Surrogate-model predictions

* CuAu(101) on HfSi2(111) (C49 structure): estimated r2SCAN+rVV10 (remark: this method has passed no lab check, and failed one on pairs that react) work of separation (WoS) 2.51 J m-2
* Se(10-10)/InF3(01-12): estimated r2SCAN+rVV10 work of interfacial separation 0.41 J m-2
* I4/mcm Co2B(101) on I4/mmm ZrAl3(001): estimated r2SCAN+rVV10 work of interfacial separation 4.21 J m-2
* Bi2Te3(0001)/MgAl2C2(10-11): estimated r2SCAN+rVV10 work of interfacial separation 0.54 J m-2
* Cmcm ZrSi(010) on I-4 Cu2ZnSnSe4(100): estimated r2SCAN+rVV10 (remark: this method failed a lab check: work of separation) work of interfacial separation 1.41 J m-2
* RhSi(111)/TiRe(111): estimated r2SCAN+rVV10 work of interfacial separation 4.99 J m-2
* W(110) deposited on BaWO4(101): estimated r2SCAN+rVV10 (remark: this method failed a lab check: a work of adhesion's change between two substrates) work of separation (WoS) 0.63 J m-2
* TmNiSb(110)/CrSi2(10-10): estimated r2SCAN+rVV10 work of interfacial separation 3.11 J m-2
* F-43m CuI(110) on R-3m Ba3Nb2O8(0001): estimated r2SCAN+rVV10 work of interfacial separation 0.28 J m-2
* LaCuO3(11-20)/cubic LaAlO3(110): estimated r2SCAN+rVV10 (remark: this method failed a lab check: work of separation) work of interfacial separation 3.59 J m-2
* Ta2C(01-11)/Pt(110): estimated r2SCAN+rVV10 work of interfacial separation 5.16 J m-2
* RbTmO2(0001)/Rb2Se(111): estimated r2SCAN+rVV10 work of interfacial separation 0.47 J m-2
* C2/m CuAl(10-1) on Pm-3m MgPd(100): estimated r2SCAN+rVV10 work of interfacial separation 3.57 J m-2
* LaMg(110)/InGaP2(112) [zincblende (110)]: estimated r2SCAN+rVV10 (remark: this method failed a lab check: work of separation) work of interfacial separation 2.23 J m-2
* Ta(100)/Nb4N5(100): estimated r2SCAN+rVV10 work of interfacial separation 3.59 J m-2
* ScPd3(111)/LaZn5(0001): estimated r2SCAN+rVV10 work of interfacial separation 3.4 J m-2
* P4/mmm MnAl(001) on Fm-3m NaH(100): estimated r2SCAN+rVV10 (remark: this method failed a lab check: work of separation) work of interfacial separation 0.93 J m-2
* Os(0001)/NbP(001): estimated r2SCAN+rVV10 work of interfacial separation 5.4 J m-2
* ThSiO4(110)/Cu3PSe4(110): estimated r2SCAN+rVV10 work of interfacial separation 0.55 J m-2
* Pt3Ge(112)/ScPt3(110): estimated r2SCAN+rVV10 work of interfacial separation 3.8 J m-2
* NiAl(110)/TaP(001): estimated r2SCAN+rVV10 work of interfacial separation 4.22 J m-2
* Fm-3m NbN(100) on P42/n Zr3Ge(100): estimated r2SCAN+rVV10 work of interfacial separation 2.7 J m-2
* VRh3(100)/PbI2(0001): estimated r2SCAN+rVV10 (remark: this method failed a lab check: work of separation) work of interfacial separation 1.36 J m-2
* P-3m1 HfS2(0001) on P21/m V2O5(001): estimated r2SCAN+rVV10 work of interfacial separation 0.23 J m-2